Surrogate-model predictions

* monoclinic HfO$_2$ (P2$_1$/c), Y on the Hf site adjacent to the Hf vacancy ($\mathrm{Y_{Hf}}$–$\mathrm{V_{Hf}}$): ML-predicted HSE06 hybrid DFT binding energy for neutral defects (positive if bound) 0.96 eV